Estimated by a model fitted to DFT

Calculations on F-43m CdTe(110) on R-3m AgScO2(01-12) with ML-predicted r2SCAN+rVV10 yield a work of separation of 0.64 J/m².